Ru$_3$Zr$_2$MnSb$_3$ (C2) by ML-r2SCAN+rVV10 => maximum local moment m$_{max}$ 3.81 μB